Estimated by a model fitted to DFT

When palladium diffusing interstitially in ZnSe (zinc selenide) (+1 charge state) is calculated with surrogate r²SCAN, the migration barrier is 0.24 eV. We ran estimated HSE on Ni migration by the interstitial mechanism in ZrO2 (P42/nmc) (tetragonal, charge +2) and found that its migration barrier is 2.25 eV. When diffusion of the Ta_Al-V_Al complex in AlAs (aluminum arsenide) (-2 charge state) is calculated with estimated HSE, the migration barrier is 2.1 eV. When hafnium diffusing interstitially in 4H-silicon carbide (No. 186) (+2 charge state) is calculated with surrogate r²SCAN, the migration barrier is 2.48 eV. We ran ML-predicted r²SCAN on carbon diffusing interstitially in β-silicon nitride (No. 176) (neutral) and found that its migration barrier is 1.13 eV. When carbon diffusing interstitially in bixbyite indium oxide (No. 206) (+2 charge state) is calculated with surrogate r²SCAN, the migration barrier is 1.58 eV. When iodine diffusing interstitially in β-gallium oxide (No. 12) (-1 charge state) is calculated with ML-predicted r²SCAN, the migration barrier is 0.67 eV. When diffusion of the W_Ir-V_Ir complex in Ir (iridium) is calculated with ML-r²SCAN, the migration barrier is 2.55 eV. When copper diffusing interstitially in bixbyite scandium oxide (No. 206) (+1 charge state) is calculated with surrogate HSE, the migration barrier is 0.85 eV. We ran ML-estimated HSE on I migration by the interstitial mechanism in HfO2 (Pca21) (polar orthorhombic, charge +3) and found that its migration barrier is 1.83 eV. We ran ML-r²SCAN on tungsten diffusing interstitially in θ-alumina (No. 12) (+1 charge state) and found that its migration barrier is 0.86 eV. We ran surrogate r²SCAN on arsenic diffusing interstitially in GaN (gallium nitride) (+1 charge state) and found that its migration barrier is 0.97 eV. When iron diffusing interstitially in α-quartz germanium dioxide (No. 152) (+1 charge state) is calculated with ML-estimated HSE, the migration barrier is 0.19 eV. We ran ML-predicted r²SCAN on aluminum diffusing interstitially in zinc-blende ZnS (No. 216) (+3 charge state) and found that its migration barrier is 1.58 eV. When iron diffusing interstitially in rutile titanium dioxide (No. 136) (+2 charge state) is calculated with ML-predicted HSE, the migration barrier is 1.43 eV. We ran ML-predicted HSE on As migration by the vacancy mechanism in SnO2 (P42/mnm) (rutile, on Sn's site, paired with a vacancy of Sn, charge -3) and found that its migration barrier is 2.9 eV. When tantalum diffusing interstitially in zircon-type hafnium silicate (No. 141) (+3 charge state) is calculated with estimated HSE, the migration barrier is 0.77 eV. When hafnium diffusing interstitially in α-quartz silica (No. 154) (+1 charge state) is calculated with ML-estimated r²SCAN, the migration barrier is 1.14 eV. We ran ML-estimated r²SCAN on diffusion of the Fe_Ga-V_Ga complex in GaAs (gallium arsenide) (-1 charge state) and found that its migration barrier is 2.13 eV. When diffusion of the Se_C-V_C complex in diamond-cubic carbon (No. 227) (+2 charge state) is calculated with surrogate r²SCAN, the migration barrier is 9.47 eV. We ran ML-r²SCAN on diffusion of the Mn_Si-V_Si complex in orthorhombic nickel monosilicide (No. 62) and found that its migration barrier is 1.8 eV. We ran estimated r²SCAN on Ru migration by the interstitial mechanism in BeO (P63mc) (wurtzite, charge +2) and found that its migration barrier is 2.63 eV. When phosphorus diffusing interstitially in Ge (germanium) (neutral) is calculated with surrogate r²SCAN, the migration barrier is 0.43 eV. When tin diffusing interstitially in garnet YAG (No. 230) (neutral) is calculated with ML-estimated r²SCAN, the migration barrier is 0.71 eV.